Task: estimate the ML model of a dielectric-dependent hybrid with spin–orbit coupling result for the SrTiO₃/LaₓY₁₋ₓScO₃ (x = 0.5) heterojunction, coherently strained to (001)-oriented PrScO₃ (remark: this method failed a lab check).
Answer: electron barrier from the first layer into the second 2.55 eV

Task: estimate the ML-r2SCAN+rVV10 with HSE06 band edges result for LuPO₄ (100) (I4₁/amd) with a Sr₃GeO (010) (Pnma) overlayer.
Answer: valence offset (film less substrate) 5.88 eV

Task: estimate the ML-r2SCAN+rVV10 result for GeP₂ in bilayer form (remark: this method failed a lab check).
Answer: work of separation 0.301 J/m²

Task: estimate the ML-HSE06 with spin-orbit coupling where it matters, over all directions result for the bismuth iridium oxide Bi₄IrO₉ [R3, No. 146].
Answer: mean electron mass 1.76 m_e